Learned estimates of DFT results for materials that may not exist:

compound & symmetry & functional & highest polar longitudinal frequency [cm-1] \\
\hline
CaIn2Te4 & Cccm & ML-r2SCAN+rVV10 and r2SCAN & 196 \\
Ni₃Nb₂O₈ & P1̄, No. 2 & ML-r2SCAN and HSE06 & 865 \\
BaYNaO₃ & P2₁/m, No. 11 & ML-r2SCAN & 552 \\
Gd₂Zn₂O₅ & Pnma, No. 62 & ML-PBEsol+U & 635 \\
Pb4SnO5 & I4 & ML-r2SCAN and r2SCAN+rVV10 & 556 \\
FrVOF₄ & Pnma, No. 62 & ML-r2SCAN & 1040 \\
CaGaO2Cl & C2/m & ML-r2SCAN+U and HSE06 & 730 \\
β-thallium tellurite & - & ML-r2SCAN & 675 \\
Hg2OF3 & Pm & ML-PBEsol+U & 825 \\
CdBeS₂ & Pna2₁, No. 33 & ML-r2SCAN & 590 \\
Cs2TlNbS4 & P21/c & ML-r2SCAN+rVV10 and r2SCAN & 461 \\
Ag₃SbSe₂Te₂ & C2, No. 5 & ML-r2SCAN+rVV10 and r2SCAN & 222 \\
Sr4SnS5 & I4 & ML-r2SCAN and r2SCAN+rVV10 & 286 \\
HfTlBiO₅ & R3̄m, No. 166 & ML-r2SCAN & 651 \\
Lu₂CuB₄O₁₀ & P2₁/c, No. 14 & ML-r2SCAN and HSE06 & 1270 \\
Y₅TaNbO₁₂ & I2₁2₁2₁, No. 24 & ML-r2SCAN+U and HSE06 & 775 \\